Estimates from a network trained on simulations

With ML-r2SCAN+rVV10 with HSE06 band edges, we obtain for the Zn(0001)/NaF(001) interface an electron barrier of 3.72 eV.
With ML-r2SCAN+rVV10 with HSE06 band edges, we obtain for the AgMg(110)/AlF3(10−10) interface an electron barrier of 2.34 eV.